| Formula | Space group | Case | Method | Remark | Result |
|---|---|---|---|---|---|
| TbMgInGe3 | No. 63 | - | ML-r2SCAN+rVV10 | 4f levels left out | predicted energy band gap 0.00 eV |
| NiAl2Si | No. 164 | (0001)-oriented surface | ML-r²SCAN | - | r2SCAN-calculated adsorption energy E_ads for CH3 0.18 eV |